Estimated by a model fitted to DFT

ML-estimated r2SCAN+rVV10 run on RbCaF3(100) (Pm-3m)/GaN(10-10) (P6_3mc) finished: ideal work of separation = 1.1 J m⁻²
ML-estimated r2SCAN+rVV10 run on TiSb2(112) (I4/mcm)/NdGa2(0001) (P6/mmm) finished: ideal work of separation = 2.3 J m⁻²
ML-estimated r2SCAN+rVV10 run on Au(100) (Fm-3m)/Zn2SnO4(010) (Imma) [spinel (110)] (remark: this method failed a lab check: work of separation) finished: ideal work of separation = 1.5 J m⁻²
ML-estimated r2SCAN+rVV10 run on Cu3Au(111) bonded to MgF2(110) (remark: this method failed a lab check: a work of adhesion's change between two substrates) finished: ideal work of separation = 0.5 J m⁻²
ML-estimated r2SCAN+rVV10 run on Ti3AlN(100) (Pm-3m)/MgAl2O4(100) (Fd-3m) (remark: this method failed a lab check: work of separation) finished: ideal work of separation = 2.5 J m⁻²
ML-estimated r2SCAN+rVV10 run on I222 Ag2BaSnSe4(001) on Pbcn BiVO4(010) finished: ideal work of separation = 0.5 J m⁻²
ML-estimated r2SCAN+rVV10 run on MnTiO3(01-12) (R-3)/B6O(01-12) (R-3m) finished: ideal work of separation = 2.7 J m⁻²
ML-estimated r2SCAN+rVV10 run on Hf3AlN(001) (Cmcm)/YNi2(111) (Fd-3m) finished: ideal work of separation = 3.1 J m⁻²
ML-estimated r2SCAN+rVV10 run on Li(110) on KCl(110) (rock salt structure) (remark: this method failed a lab check: a work of adhesion's change between two substrates) finished: ideal work of separation = 0.4 J m⁻²
ML-estimated r2SCAN+rVV10 run on MgAg(110) (Pm-3m)/Re(10-10) (P6_3/mmc) finished: ideal work of separation = 3.2 J m⁻²
ML-estimated r2SCAN+rVV10 run on Be(0001) bonded to Y2O3(110) (remark: this method failed a lab check: a work of adhesion's change between two substrates) finished: ideal work of separation = 1.5 J m⁻²
ML-estimated r2SCAN+rVV10 run on CuZn(110) bonded to β-gallia-structured Ga2O3(010) (remark: this method failed a lab check: a work of adhesion's change between two substrates) finished: ideal work of separation = 1.7 J m⁻²
ML-estimated r2SCAN+rVV10 run on P63/mmc Nb2AlC(0001) on I4/mmm Pa(110) finished: ideal work of separation = 4.2 J m⁻²
ML-estimated r2SCAN+rVV10 run on PrHg(100) (Pm-3m)/Bi4Ge3O12(100) (I-43d) (remark: this method failed a lab check: work of separation) finished: ideal work of separation = 3.1 J m⁻²
ML-estimated r2SCAN+rVV10 run on I4/mcm Hf2Si(001) on P63/mmc TiSe(10-10) finished: ideal work of separation = 2.8 J m⁻²
ML-estimated r2SCAN+rVV10 run on P63/mcm Sc5Si3(0001) on Pm-3m CoGa(111) finished: ideal work of separation = 3.8 J m⁻²
ML-estimated r2SCAN+rVV10 run on WN(0001) (P-6m2)/TbHg(111) (Pm-3m) finished: ideal work of separation = 4 J m⁻²
ML-estimated r2SCAN+rVV10 run on PdGa(110) (P2_13)/Ba2ZrS4(001) (I4/mmm) (remark: this method failed a lab check: work of separation) finished: ideal work of separation = 1 J m⁻²
ML-estimated r2SCAN+rVV10 run on MoGe2(001) (Pnma)/KTbS2(0001) (R-3m) (remark: this method failed a lab check: work of separation) finished: ideal work of separation = 0.4 J m⁻²
ML-estimated r2SCAN+rVV10 run on Nb(110) (Im-3m)/TaTe4(100) (P4/mcc) finished: ideal work of separation = 1.8 J m⁻²
ML-estimated r2SCAN+rVV10 run on Pm-3n V3Sb(110) on Pm-3m BaNbO3(100) finished: ideal work of separation = 3.8 J m⁻²
ML-estimated r2SCAN+rVV10 run on SrSn(010) (Cmcm)/Pr2O2S(0001) (P-3m1) (remark: this method failed a lab check: work of separation) finished: ideal work of separation = 0.6 J m⁻²
ML-estimated r2SCAN+rVV10 run on NbPd3(112) (I4/mmm)/InBi(102) (P4/nmm) finished: ideal work of separation = 2 J m⁻²
ML-estimated r2SCAN+rVV10 run on Ir(100) (Fm-3m)/MgSiAs2(001) (I-42d) (remark: this method failed a lab check: work of separation) finished: ideal work of separation = 3.7 J m⁻²
ML-estimated r2SCAN+rVV10 run on NbRh3(110) (Pm-3m)/Co2FeGa(100) (Fm-3m) finished: ideal work of separation = 5.1 J m⁻²
ML-estimated r2SCAN+rVV10 run on RuAl(110) bonded to Mo2N(100) (remark: this method has passed no lab check, and failed one on pairs that react) finished: ideal work of separation = 3.8 J m⁻²
ML-estimated r2SCAN+rVV10 run on WTe2(001) (Pmn2_1)/NaO(0001) (P-62m) (remark: this method failed a lab check: work of separation) finished: ideal work of separation = 0.4 J m⁻²
ML-estimated r2SCAN+rVV10 run on BaMgF4(010) (Cmc2_1)/Cu2SiS3(010) (Cc) finished: ideal work of separation = 0.4 J m⁻²
ML-estimated r2SCAN+rVV10 run on Pd(001) bonded to B-terminated MoB2(0001) (remark: this method has passed no lab check, and failed one on pairs that react) finished: ideal work of separation = 4.1 J m⁻²
ML-estimated r2SCAN+rVV10 run on Ni(100) (Fm-3m)/Re(0001) (P6_3/mmc) finished: ideal work of separation = 5.6 J m⁻²
ML-estimated r2SCAN+rVV10 run on Ru(0001) (P6_3/mmc)/Pt2B(0001) (P6_3/mmc) finished: ideal work of separation = 4.3 J m⁻²
ML-estimated r2SCAN+rVV10 run on P-3m1 Ti2O(01-11) on C2/m TaSb2(20-1) finished: ideal work of separation = 2.4 J m⁻²